# Predictions of a model fitted to DFT

Compound	Symmetry	Method	Distance to the next conduction band [eV]
As2Li	P21/c	ML-r2SCAN	0.22
TiZn3SnO7	R3	ML-r2SCAN	0.67
KAg2SbCl6	R-3	ML-r2SCAN+rVV10	0.30
C14H14BrNO	C2/c	ML-r2SCAN+rVV10	0.01